Estimated by a model fitted to DFT

1. 4H-SiC (space group P63mc), V_C defect as a nearest neighbour of Pd on the C sublattice: surrogate HSE06 (remark: shallow levels aren't counted) position of the -1/-2 level above the VBM 2.68 eV
2. wurtzite AlN, B on Al's site next to In on Al's site: ML-predicted HSE06 (remark: shallow levels aren't counted) location of ε(+1/0) above the valence band edge 0.64 eV
3. HfZrO4 (space group Pc), nearest-neighbor pair of Sc in place of one Zr atom and Cu at a Zr site, an ordered alloy: estimated HSE06 binding energy (positive if they attract) (Cu_Zr(+1) + Sc_Zr(0) → Cu_Zr–Sc_Zr(+1)) 0.89 eV
4. θ-Al2O3, substitutional Ga on the Al sublattice paired with a Cu_i interstitial: estimated HSE06 stabilization energy of the pair in Ga_Al(0) + Cu_i(+3) → Ga_Al–Cu_i(+3) -0.05 eV